{"formula": "BaO", "sg": "Fm-3m", "case": "(110) surface, from the bulk band edges", "xc": "ML-HSE06", "E_vac − E_VBM [eV]": 3.79}
{"formula": "LiTl4F5", "sg": "P-1", "xc": "ML-r2SCAN and r2SCAN+rVV10", "εs": 19.0}
{"formula": "Ta2Ni/In2AsP(001) Schottky junction", "xc": "ML-r2SCAN", "interface energy per unit area [J/m2]": 0.30}
{"formula": "HfNiCuIn", "sg": "F-43m, #216", "xc": "ML-r2SCAN", "formation enthalpy [eV/atom]": -0.32}
{"formula": "CaCuBN", "sg": "P4/nmm", "xc": "ML-r2SCAN", "intrinsic resistivity at 300 K [μΩ-cm]": 20.5}
{"formula": "Y(10-10)–1L GaS interface", "xc": "ML-r2SCAN+rVV10 with HSE06 band edges", "remark": "this method failed a lab check", "n-type Schottky barrier [eV]": 1.68}
{"formula": "amorphous gallium-arsenic-selenium (42 at.% Ga, 47 at.% As and 11 at.% Se)", "xc": "ML-r2SCAN+D3", "remark": "a learned potential made the glass", "formation energy per atom (ΔEf) [eV/atom]": -0.35}
{"formula": "TeY2", "sg": "Fddd, #70", "case": "(011) surface plane", "xc": "ML-r2SCAN", "H adsorption energy (r2SCAN) [eV]": -1.14}
{"formula": "CoAl(110) on La2SiO5(−101) (X1 oxyorthosilicate structure)", "xc": "ML-r2SCAN+rVV10", "remark": "this method failed a lab check", "work of separation (WoS) [J/m2]": 1.09}
{"formula": "NaMn2Au2F13", "sg": "C2/c, #15", "case": "(111) surface plane", "xc": "ML-r2SCAN+U", "surface energy σ [J/m2]": 0.27}
{"formula": "Ge/Si0.78125Ge0.21875 interface, (110) orientation, at the in-plane lattice constant of Si", "xc": "ML-HSE06+SOC", "remark": "this method failed a lab check", "conduction band offset ΔEc (positive if lower in Ge) [eV]": -0.09}
{"formula": "Zr(0001) on Hf-ended SrHfO3(010) (orthorhombic perovskite structure)", "xc": "ML-r2SCAN+rVV10 with HSE06 band edges", "n-type Schottky barrier [eV]": 1.47}
{"formula": "Li2CaSn9W3O20", "sg": "P1, #1", "xc": "ML-r2SCAN", "hole effective mass mp* [m₀]": 3.22}
{"formula": "Sc2VTe5", "sg": "R-3m, #166", "xc": "ML-r2SCAN+rVV10", "estimated VBM–CBM gap [eV]": 0.00}
{"formula": "amorphous Mg-doped Al2O3 (21 cation % Mg)", "xc": "ML-r2SCAN+rVV10", "remark": "a learned potential made the glass", "formation energy per atom (E_form) [eV/atom]": -3.18}
{"formula": "Ir2BeSe", "sg": "C2/c", "case": "(001) surface", "xc": "ML-r2SCAN", "work function [eV]": 4.97}
{"formula": "amorphous Si49La45Bi6 oxide", "xc": "ML-r2SCAN", "remark": "a learned potential made the glass", "DC dielectric constant": 14.2}
{"formula": "FeAl3Zn2", "sg": "Pbcn, #60", "xc": "ML-PBEsol", "bulk modulus B [GPa]": 115}
{"formula": "K6MgVF12", "sg": "C2/m, #12", "xc": "ML-r2SCAN+U", "remark": "without LO-TO splitting", "highest-frequency Γ mode without LO–TO splitting [cm⁻¹]": 580}
{"formula": "crystalline Mo3NbN4–HfO2 interface, interfacial oxygen 4.5 nm⁻²", "xc": "ML-r2SCAN", "remark": "a learned potential made the glass", "unrelaxed interfacial separation energy per unit area [J/m2]": 4.01}
{"formula": "Rh(111) on Pt2Si(112) (ThH2 structure)", "xc": "ML-r2SCAN+rVV10", "remark": "this method failed a lab check", "work of separation (WoS) [J/m2]": 3.86}
{"formula": "Sr8Pd2H", "sg": "C2/m, #12", "case": "(100) surface plane", "xc": "ML-r2SCAN+rVV10", "work function [eV]": 2.69}
{"formula": "crystalline Mo3PtC4 on amorphous HfO2 with 7 O/nm² between them", "xc": "ML-r2SCAN", "remark": "a learned potential made the glass", "unrelaxed interfacial separation energy per unit area [J/m2]": 2.64}
{"formula": "C6H6KNaO7", "sg": "P-1", "xc": "ML-r2SCAN+rVV10", "estimated VBM–CBM gap [eV]": 4.99}